Estimates for ideal, clean interfaces

| crystal | functional | remark | work of separation [J/m²] |
|---|---|---|---|
| P63/mmc Ru(10-10) on I-42d AgGaSe2(110) | ML-r2SCAN+rVV10 | this method failed a lab check: work of separation | 2.47 |